Estimates, from a fitted model

For each compound: ML-estimated index of refraction; ML-estimated melting point [K]
(NH4)2PtBr6 = 1.98 459
In0.48Sc0.52N = 2.83 2035
Sr3Fe2Si3O12 [No. 230] = 1.87 1796
Rb2ZnCl4(H2O)2 = 1.54 540
RbBiTe2 = 3.81 1025
KBrCl2O2 = 1.72 345
ZnGaSiO4(OH) = 1.72 1388
MnFeSiO4(OTl) = 2.02 1301